Machine-learning estimates, not calculations

formula	method	remark	W_sep [J/m²]
NiSi(111) [Pnma] on Er(10-10) [P63/mmc]	estimated r2SCAN+rVV10	-	3.8
P-6m2 TaN(10-10) on P6/mmm YCu5(10-10)	estimated r2SCAN+rVV10	-	2.6
Ta(111) [Im-3m] on PtSb(10-10) [P63/mmc]	estimated r2SCAN+rVV10	-	3.6
Zr(0001) coating on NiSi2(111)	estimated r2SCAN+rVV10	this method has passed no lab check, and failed one on pairs that react	3.7
Cmcm ZrSi(001) on Fddd Sc2S3(001)	estimated r2SCAN+rVV10	this method failed a lab check: work of separation	1.7
DyH2(110) [Fm-3m] on TiTc(110) [Pm-3m]	estimated r2SCAN+rVV10	-	2.4
Pd3S(111) [Cmcm] on CaAg(001) [Cmcm]	estimated r2SCAN+rVV10	-	2.7
Fm-3m LaS(100) on Pm-3n Mo3Si(110)	estimated r2SCAN+rVV10	-	2.5